Neural-network predictions for known or invented materials (not calculations):

[ML-r2SCAN] Gd3O7Re (space group Pmmm): bulk modulus −V(∂P/∂V) = 142 GPa
[ML-r2SCAN] CuGa2Tb (space group Cmcm): bulk modulus −V(∂P/∂V) = 96 GPa
[ML-r2SCAN+rVV10] Ag2GaS4Tl (space group I-4): bulk modulus −V(∂P/∂V) = 62 GPa
[ML-r2SCAN] DyIn2Ir10SmZn2 (space group Immm): bulk modulus −V(∂P/∂V) = 207 GPa